{"compound": "glassy HfAsSe (atomic ratio Hf:As:Se = 44:29:27)", "method": "ML-r2SCAN+rVV10", "remark": "a learned potential made the glass", "density (d) [g/cm^3]": 9.43}